Surrogate-model predictions for materials that may not exist (not first-principles results):

ML-r²SCAN with HSE06 band edges predicts that a Rh₂Ge/c-BN (110) stack (remark: this method failed a lab check) has a φ_Bn of 2.93 eV. ML-r²SCAN+rVV10 gives BaBiSe2F in P4/nmm an effective mass of a hole (m*_h) of 0.37 m0. ML-r2SCAN meta-GGA predicts that SrCa₅Mg₂ in Immm has a formation enthalpy of 0.01 eV/atom. ML-r²SCAN+rVV10 gives a-Al₀.₆₅Si₀.₂₂B₀.₁₃O₁.₁₃₁N₀.₃₁₉ (remark: a learned potential made the glass) a density of 2.88 g/cm3. ML-DD-RSH-CAM predicts that Mg on Al's site in La4Al2O9 in P21/c (remark: further charges may be stable) has a transition level ε(0/−) measured from the VBM of 2.04 eV. ML-r2SCAN meta-GGA predicts that La₂CoCuAu in P2₁/m has a plasma frequency of 2.35 eV. ML-r²SCAN+rVV10 with HSE06 band edges predicts that tetragonal InGaSb₂ (001) [zincblende (100)] grown on rhombohedral RbSmSe₂ (101̄4) (remark: 4f levels left out) has a valence band step from RbSmSe₂ to InGaSb₂ of 1.78 eV. ML-r2SCAN meta-GGA gives amorphous Ni44Zn30Al19Zr7 oxide (remark: a learned potential made the glass) a static dielectric constant ε_0 of 12.6.